Properties predicted by machine learning for real and hypothetical materials.

We ran ML-r²SCAN+U on the cesium sodium iron fluoride Cs2NaFeF6 (#225) (remark: without LO-TO splitting) and found that its ω_max(Γ) is 486 cm^-1.
When In6ZnGa5 (P-6m2) is calculated with ML-DFT-r2SCAN, the elastic shear modulus is 7.2 GPa.
We ran ML-DFT-r2SCAN on the dysprosium manganese arsenide Dy2Mn12As7 (#6) and found that its bulk elastic modulus is 72 GPa.
When Si0.625Ge0.375/Si0.875Ge0.0625Sn0.0625 on In0.325Ga0.675As(110) is calculated with ML-HSE06 + spin-orbit coupling (remark: this method failed a lab check), the band offset CBM(Si0.875Ge0.0625Sn0.0625) − CBM(Si0.625Ge0.375) is -0.01 eV.
When K2Pt(NTe2)4Br2 (#35) is calculated with ML-DFT-r2SCAN, the electron effective mass is 0.53 m_0.
When amorphous Sn48Si36W16 oxide is calculated with ML-r²SCAN+rVV10 (remark: a learned potential made the glass), the density is 4.85 g/cm^3.
We ran an ML model of the study of adsorption in HSE06+D4 (starting from r²SCAN's structures) on the (1 0 0) surface of palladium tin phosphide PdSnP (#198) and found that its E_ads of CO (HSE06+D4) is -0.45 eV.
We ran ML-r²SCAN+rVV10 on C24H20BRb (rubidium tetraphenylborate) (#121) (temperature: 300) and found that its direction-averaged phonon thermal conductivity of the isotopically pure crystal at room temperature from the Boltzmann transport equation with r2SCAN is 1.14 W/(m·K).